Estimated by a model fitted to DFT

Within ML-HSE, a Ba(W)-Al(W) pair in 2H-WS₂ is found to have a binding energy E_b ((Al(W)-Ba(W))[-1] from Al(W)[-1] + Ba(W)[0], isolated defects minus complex) of 1.36 eV.
A Kᵢ-Ag(Si) pair in Si was studied in estimated HSE, where its binding energy E_b (neutral pair from neutral constituents, isolated defects minus complex) equals 1.19 eV.